Estimated by a model fitted to DFT

ML-DFT-HSE06 gives In on Mg's site next to Te on O's site in MgO [Fm-3m] (remark: shallow levels aren't counted) a double donor level (+2/+1) above Ev of 1.02 eV.

estimated DFT-r2SCAN predicts that interstitial Sn (Snᵢ) diffusion in orthorhombic Si₂N₂O [#36] (+2 charge state) has a migration barrier of 0.91 eV.

estimated DFT-r2SCAN predicts that interstitial vanadium diffusion in 4H-SiC [#186] (+1 charge state) has a migration barrier of 2.99 eV.

ML-predicted DFT-HSE06 gives a complex of Ag replacing Sn and H at an interstitial site in rutile SnO₂ [#136] a binding energy for Ag(Sn)′′ + Hᵢ• → (Ag(Sn)–Hᵢ)′ (isolated defects minus complex) of 1.6 eV.

surrogate DFT-HSE06 gives a complex of Cu at an interstitial site and H at an interstitial site in zincblende GaP [#216] a binding energy for Cuᵢ• + Hᵢ• → (Cuᵢ–Hᵢ)•• (isolated defects minus complex) of -0.16 eV.

estimated DFT-HSE06 gives a complex of P replacing O and W replacing Zr in monoclinic ZrHfO₄ [#7] (ordered alloy phase) a binding energy for P(O)••••• + W(Zr)•• → (P(O)–W(Zr))••••••• (isolated defects minus complex) of -0.75 eV.

ML-DFT-r2SCAN predicts that interstitial Ni (Niᵢ) diffusion in monoclinic ZrO₂ [#14] (+1 charge state) has a migration barrier of 2.53 eV.

ML-DFT-HSE06 predicts that a complex of C replacing Al and K replacing Al in rhombohedral AlLaO₃ (remark: shallow levels aren't counted) has a transition level (-1/-3) above Ev of 4.98 eV.

ML-predicted DFT-HSE06 predicts that a complex of Cl at an interstitial site and Fe at an interstitial site in c-Si has a binding energy for EF at the VBM (isolated defects minus complex) of 0.01 eV.

estimated DFT-HSE06 gives a complex of Be replacing Ga and Mo replacing Ga in β-Ga₂O₃ (remark: shallow levels aren't counted) a donor ionization energy (+1/0) of 1.7 eV.

ML-predicted DFT-HSE06 predicts that a complex of Fe replacing Al and Mn replacing Al in w-AlN has a binding energy for neutral defects (isolated defects minus complex) of 0.23 eV.

ML-DFT-r2SCAN gives Au migration by the interstitial mechanism in BeO [P63mc] (wurtzite, charge +1) a migration barrier of 0.64 eV.

surrogate DFT-r2SCAN gives interstitial Ta (Taᵢ) diffusion in diamond-cubic Ge [#227] (+2 charge state) a migration barrier of 1.57 eV.

ML-estimated DFT-HSE06 predicts that a complex of Lu replacing Hf and a native O interstitial in ferroelectric orthorhombic HfO₂ has a binding energy for Lu(Hf)′ + Oᵢ′′ → (Lu(Hf)–Oᵢ)′′′ (isolated defects minus complex) of 0.07 eV.

estimated DFT-HSE06 predicts that a complex of Ge replacing Si and Ge replacing Si in tetragonal ZrSiO₄ [#141] has a binding energy for Ge(Si)′′ + Ge(Si)′′ → (Ge(Si)–Ge(Si))′′′′ (isolated defects minus complex) of -0.85 eV.

ML-DFT-r2SCAN predicts that interstitial Pd (Pdᵢ) diffusion in bixbyite In₂O₃ [#206] (neutral) has a migration barrier of 0.63 eV.

ML-estimated DFT-r2SCAN predicts that diffusion of Ni-site Y via Ni vacancies in orthorhombic NiSi [#62] has a migration barrier of 2.37 eV.

ML-DFT-HSE06 gives a complex of As replacing Ti and Be replacing Sr in tetragonal TiSrO₃ a binding energy for neutral defects (isolated defects minus complex) of 0.16 eV.

surrogate DFT-HSE06 predicts that Ca on Mo's site next to Si on S's site in 2H-MoS2 [P63/mmc] has a binding energy for neutral defects (isolated defects minus complex) of 1.48 eV.

ML-DFT-HSE06 predicts that a complex of Si replacing Zn and Cl at an interstitial site in zincite (ZnO) has a binding energy for neutral defects (isolated defects minus complex) of -1.17 eV.

estimated DFT-HSE06 gives a complex of Be replacing Ga and H at an interstitial site in wurtzite GaN [#186] a binding energy for Be(Ga)′ + Hᵢ• → (Be(Ga)–Hᵢ)× (isolated defects minus complex) of 1.64 eV.

ML-estimated DFT-HSE06 predicts that a complex of Al replacing In and O at an interstitial site in zincblende InP [#216] has a binding energy for EF at midgap (isolated defects minus complex) of 0.4 eV.

estimated DFT-HSE06 predicts that F on O's site next to Li on Ti's site in anatase TiO2 [I41/amd] (remark: shallow levels aren't counted) has a donor level (+1/0) above Ev of 1.19 eV.

surrogate DFT-HSE06 gives Sc on Si's site next to Si on O's site in α-quartz SiO2 [P3221] (remark: shallow levels aren't counted) a transition level (+4/+3) below Ec of 6.69 eV.

surrogate DFT-HSE06 predicts that a complex of Mn replacing Hf and a native Hf interstitial in tetragonal HfSiO₄ [#141] has a binding energy for EF at midgap (isolated defects minus complex) of 4.33 eV.

surrogate DFT-HSE06 predicts that a complex of N replacing O and Se replacing O in rutile GeO₂ has a binding energy for EF at the CBM (isolated defects minus complex) of 0.1 eV.

ML-estimated DFT-HSE06 predicts that a complex of Zr replacing La and Fe at an interstitial site in A-La₂O₃ (remark: shallow levels aren't counted) has a transition level (+1/-1) above Ev of 4.7 eV.

ML-predicted DFT-HSE06 gives a complex of F replacing Te and Ga replacing Te in zincblende CdTe [#216] (remark: shallow levels aren't counted) a donor level (+1/0) above Ev of 0.29 eV.

surrogate DFT-HSE06 predicts that Ca on Zn's site next to a vacancy of S in zinc-blende ZnS [F-43m] has a binding energy for Ca(Zn)× + V(S)′ → (Ca(Zn)–V(S))′ (isolated defects minus complex) of 0.77 eV.

ML-estimated DFT-r2SCAN predicts that interstitial Hf (Hfᵢ) diffusion in zincblende ZnTe [#216] (+4 charge state) has a migration barrier of 1.61 eV.

ML-predicted DFT-HSE06 predicts that a complex of K replacing Ga and a native Zn interstitial in monoclinic ZnGaInO₄ [#10] (ordered alloy phase) (remark: shallow levels aren't counted) has a donor level (+1/0) above Ev of 1.06 eV.

surrogate DFT-HSE06 gives a complex of Cr at an interstitial site and O at an interstitial site in hexagonal BN a binding energy for Crᵢ•• + Oᵢ× → (Crᵢ–Oᵢ)•• (isolated defects minus complex) of 1.25 eV.